MoB on H-terminated diamond(110)
functional: ML-r2SCAN
interfacial energy γ: 2.06 J/m^2

Na/Cd2SeTe(110) Schottky contact
functional: ML-r2SCAN
interfacial energy γ: -2.61 J/m^2

Ti3SiC2/GaSb(001) Schottky contact
functional: ML-r2SCAN
interfacial energy γ: -0.41 J/m^2

Fe3Ga/Si(001) Schottky contact, with segregated Y
functional: ML-r2SCAN
interfacial energy γ: 1.50 J/m^2

RuZn3/GaAs(001) Schottky contact
functional: ML-r2SCAN
interfacial energy γ: 0.93 J/m^2

CoAl on diamond(001)
functional: ML-r2SCAN
interfacial energy γ: 4.06 J/m^2

VSi2 on CdS(10-10)
functional: ML-r2SCAN
interfacial energy γ: 1.57 J/m^2

TiSi2/GaN(0001) Schottky contact
functional: ML-r2SCAN
interfacial energy γ: 0.84 J/m^2

Zr3Cu4Si2/AlAs(001) Schottky contact
functional: ML-r2SCAN
interfacial energy γ: 0.58 J/m^2

ZrB12 on CdZnTe2(001)
functional: ML-r2SCAN
interfacial energy γ: 1.52 J/m^2

TaPt3/GaSb(001) Schottky contact
functional: ML-r2SCAN
interfacial energy γ: 0.65 J/m^2

Be4B/Si(110) Schottky contact
functional: ML-r2SCAN
interfacial energy γ: 1.32 J/m^2